Properties predicted by machine learning for real and hypothetical materials (not calculations):

When ZrTaTi$_4$ [P3m1, No. 156] is calculated with ML-r2SCAN, the imaginary part of the dielectric constant due to interband transitions at 1 eV is 49.4.

When SrIr$_2$Zn$_9$ [I4$_1$/amd, No. 141] is calculated with ML-r2SCAN, the ρλ along the most favorable axis is 17.1 ×10⁻¹⁶ Ω m².

We ran ML-r2SCAN on YMg9Ga3 [C2/m] and found that its imaginary part of the dielectric constant due to interband transitions at 1.5 eV is 40.3.

We ran ML-r2SCAN on CoAsSb [Pmn21] and found that its optical reflectivity R at 450 nm is 55.0 %.

When NaSrP [P-62m, No. 189] is calculated with ML-r2SCAN shifted to the HSE06 gap, the optical absorption edge at 1 μm⁻¹ (direct transitions only) is 2.11 eV.

We ran ML-r2SCAN on C$_4$H$_3$KN$_2$O$_4$ [C2/c, No. 15] and found that its intensity of the strongest infrared line is 1324 km/mol.

We ran ML-r2SCAN on NbPtCu [P-6m2] and found that its lightness (L*) is 79.3.

When DyGaGe$_2$ [Immm, No. 71] is calculated with ML-r2SCAN, the imaginary part of the dielectric constant due to interband transitions at 1.5 eV is 32.9.